Calculated results with some random noise added

When the nearest-neighbour configuration of the O monovacancy and substitutional N on the O site in monoclinic HfO2 is calculated with approximate HSE06, the complex binding energy for total charge +3 is 0.05 eV.

When the F_O-Nb_Zr complex in baddeleyite (ZrO2) is calculated with approximate HSE06, the energy of the +2/+1 transition above the valence band top is 3.42 eV.